Machine-learning estimates, not calculations

K$_{3}$P(10$\bar{1}$0) (P6$_{3}$/mmc) with an Ir(110) (Fm$\bar{3}$m) overlayer
functional: ML-predicted r2SCAN+rVV10
remark: this method failed a lab check: work of separation
work of interfacial separation: 1.77 J/m^2

Pt$_{3}$Te$_{4}$(0001) (R$\bar{3}$m) with a LaH$_{2}$(111) (Fm$\bar{3}$m) overlayer
functional: ML-predicted r2SCAN+rVV10
work of interfacial separation: 1.95 J/m^2

Pt(001) on Ta2B(101) (CuAl2 structure)
functional: ML-predicted r2SCAN+rVV10
remark: this method has passed no lab check, and failed one on pairs that react
work of separation (WoS): 5.97 J/m^2

ScPd$_{3}$(110) (Pm$\bar{3}$m) with a Hf(0001) (P6$_{3}$/mmc) overlayer
functional: ML-predicted r2SCAN+rVV10
work of interfacial separation: 4.74 J/m^2

Pm-3m Ti3AlN(100) on Fd-3m Ge(110)
functional: ML-predicted r2SCAN+rVV10
remark: this method failed a lab check: work of separation
work of interfacial separation: 2.47 J/m^2

LaAlO$_{3}$(11$\bar{2}$0) (R$\bar{3}$c) with a TiN(100) (Fm$\bar{3}$m) overlayer
functional: ML-predicted r2SCAN+rVV10
remark: this method failed a lab check: work of separation
work of interfacial separation: 1.42 J/m^2

Cmcm TiSi2(010) on Fm-3m NbN(100)
functional: ML-predicted r2SCAN+rVV10
work of interfacial separation: 2.6 J/m^2

interface between Mo(110) and TiAl-terminated antiperovskite-structured Ti$_{3}$AlC(001)
functional: ML-predicted r2SCAN+rVV10
remark: this method has passed no lab check, and failed one on pairs that react
work of separation (WoS): 3.86 J/m^2

Pb(100) (Fm$\bar{3}$m) with a MgCu$_{2}$(111) (Fd$\bar{3}$m) overlayer
functional: ML-predicted r2SCAN+rVV10
work of interfacial separation: 1.77 J/m^2

MoC(10$\bar{1}$0) (P$\bar{6}$m2) with a Ni$_{3}$Si(110) (Pm$\bar{3}$m) overlayer
functional: ML-predicted r2SCAN+rVV10
work of interfacial separation: 4.83 J/m^2

ZnS(110) (F$\bar{4}$3m) with a MgB$_{2}$(10$\bar{1}$0) (P6/mmm) overlayer
functional: ML-predicted r2SCAN+rVV10
remark: this method failed a lab check: work of separation
work of interfacial separation: 1.24 J/m^2

Cu$_{3}$VS$_{4}$(110) (P$\bar{4}$3m) with a Ba$_{3}$SnO(110) (Pm$\bar{3}$m) overlayer
functional: ML-predicted r2SCAN+rVV10
remark: this method failed a lab check: work of separation
work of interfacial separation: 1.93 J/m^2

LaGaO$_{3}$(001) (Pnma) with a CoAl(110) (Pm$\bar{3}$m) overlayer
functional: ML-predicted r2SCAN+rVV10
remark: this method failed a lab check: work of separation
work of interfacial separation: 1.48 J/m^2

Ibam Ti6Ge5(010) on Cc Ga2Se3(010)
functional: ML-predicted r2SCAN+rVV10
remark: this method failed a lab check: work of separation
work of interfacial separation: 1.28 J/m^2

CdCl$_{2}$(0001) (R$\bar{3}$m) with a Mo$_{3}$Te$_{4}$(01$\bar{1}$2) (R$\bar{3}$) overlayer
functional: ML-predicted r2SCAN+rVV10
remark: this method failed a lab check: work of separation
work of interfacial separation: 0.13 J/m^2

BaHfN$_{2}$(001) (P4/nmm) with a KTbS$_{2}$(10$\bar{1}$4) (R$\bar{3}$m) overlayer
functional: ML-predicted r2SCAN+rVV10
work of interfacial separation: 1.06 J/m^2

P63/mmc Ta2GaC(0001) on Pnma Sr2Ge(100)
functional: ML-predicted r2SCAN+rVV10
remark: this method failed a lab check: work of separation
work of interfacial separation: 1.42 J/m^2

P6/mmm LaCu2(10-11) on P63/mmc WSe2(0001)
functional: ML-predicted r2SCAN+rVV10
remark: this method failed a lab check: work of separation
work of interfacial separation: 0.89 J/m^2

P42/mnm V8N(110) on P6/mmm TiB2(10-12)
functional: ML-predicted r2SCAN+rVV10
work of interfacial separation: 6.39 J/m^2

F-43m VFeSb(110) on Pbcm CaNb2O4(100)
functional: ML-predicted r2SCAN+rVV10
work of interfacial separation: 1.6 J/m^2

interface between Ta(110) and SiC(11$\bar{2}$0) (4H type)
functional: ML-predicted r2SCAN+rVV10
remark: this method failed its lab check
work of separation (WoS): 4.25 J/m^2

HfSe$_{2}$(0001) (P$\bar{3}$m1) with a Bi$_{2}$Te$_{3}$(0001) (R$\bar{3}$m) overlayer
functional: ML-predicted r2SCAN+rVV10
work of interfacial separation: 0.23 J/m^2

P63/mmc Tl(10-10) on I-4 Cu2ZnSnS4(100)
functional: ML-predicted r2SCAN+rVV10
remark: this method failed a lab check: work of separation
work of interfacial separation: 1.03 J/m^2

CuBr(111)A (F$\bar{4}$3m) with a SnTe(111) (Fm$\bar{3}$m) overlayer
functional: ML-predicted r2SCAN+rVV10
work of interfacial separation: 0.39 J/m^2

Pm-3m Ti3InN(100) on F-43m GaAs(100)
functional: ML-predicted r2SCAN+rVV10
remark: this method failed a lab check: work of separation
work of interfacial separation: 3 J/m^2

Fm-3m Al(111) on R-3m KLaTe2(0001)
functional: ML-predicted r2SCAN+rVV10
remark: this method failed a lab check: work of separation
work of interfacial separation: 0.21 J/m^2

WSi$_{2}$(110) (I4/mmm) with a PtSi(100) (Pnma) overlayer
functional: ML-predicted r2SCAN+rVV10
work of interfacial separation: 2.95 J/m^2

Pm-3m ScRh3(110) on F-43m CuBr(110)
functional: ML-predicted r2SCAN+rVV10
remark: this method failed a lab check: work of separation
work of interfacial separation: 1.82 J/m^2

ZrOS(110) (P2$_{1}$3) with a Pt(111) (Fm$\bar{3}$m) overlayer
functional: ML-predicted r2SCAN+rVV10
remark: this method failed a lab check: work of separation
work of interfacial separation: 1.82 J/m^2

Ga$_{2}$AsP(001) (P$\bar{4}$m2) [zincblende (100)] with a LaCuO$_{3}$(01$\bar{1}$2) (R$\bar{3}$c) overlayer
functional: ML-predicted r2SCAN+rVV10
remark: this method failed a lab check: work of separation
work of interfacial separation: 3.12 J/m^2

Ba$_{4}$As$_{2}$O(110) (I4/mmm) with a Nb(110) (Im$\bar{3}$m) overlayer
functional: ML-predicted r2SCAN+rVV10
remark: this method failed a lab check: work of separation
work of interfacial separation: 1.05 J/m^2

AlPO$_{4}$(10$\bar{1}$0) (P3$_{1}$21) with a FeSe$_{2}$(010) (Pnnm) overlayer
functional: ML-predicted r2SCAN+rVV10
work of interfacial separation: 0.69 J/m^2